Machine-learning estimates, not calculations

Formula  Space group  System  Method  Result
m-HfO2  -  complex formed by Cu incorporated on the Hf sublattice and Lu incorporated on the Hf sublattice  ML-predicted HSE06  complex binding energy for neutral pair from neutral constituents (positive means attraction) 1.02 eV
wurtzite AlN  P63mc  complex formed by Be incorporated on the Al sublattice and Ga incorporated on the N sublattice  ML-HSE06  complex binding energy for Be(Al)[−1] + Ga(N)[+2] → (Be(Al)-Ga(N))[+1] (positive means attraction) 2.7 eV
α-Al2O3  R-3c  complex formed by Fe incorporated on the Al sublattice and Ga incorporated on the Al sublattice  estimated HSE06  complex binding energy for Fe(Al)[0] + Ga(Al)[0] → (Fe(Al)-Ga(Al))[0] (positive means attraction) 0 eV
wurtzite GaN  P63mc  interstitial Be next to interstitial Be  ML-HSE06  complex binding energy for neutral pair from neutral constituents (positive means attraction) -0.05 eV